Rough figures, taken from calculations and perturbed at random

Task: estimate the approximate HSE06 result for Mg on Hf's site in o-HfO2 (space group Pca21) (remark: the host may rearrange around Mg_Hf(+1); the host may rearrange around Mg_Hf(0)).
Answer: ε(+1/0) measured down from the conduction band edge 4.76 eV